Surrogate-model predictions

formula	system	theory	binding energy of the pair in charge state +2 [eV]
diamond (C)	Sb on the C sublattice paired with Ge substituting for C at nearest-neighbour distance	ML-HSE06	-2.75